Machine-learning estimates, not calculations

V(110) [Im-3m] deposited on V2O5(001) [P21/m] / estimated r2SCAN+rVV10 (remark: this method failed a lab check: work of separation) / interfacial work of separation: 4.63 J/m^2
TiSi2(010) [Cmcm] deposited on Ta6S(100) [C2/c] / estimated r2SCAN+rVV10 / interfacial work of separation: 3.94 J/m^2
P4/mbm Hf3Si2(100) on I-42d CuGaTe2(110) / estimated r2SCAN+rVV10 (remark: this method failed a lab check: work of separation) / interfacial work of separation: 2 J/m^2
Pnma SrZrO3(001) on Pnma GdScO3(001) / estimated r2SCAN+rVV10 / interfacial work of separation: 3.19 J/m^2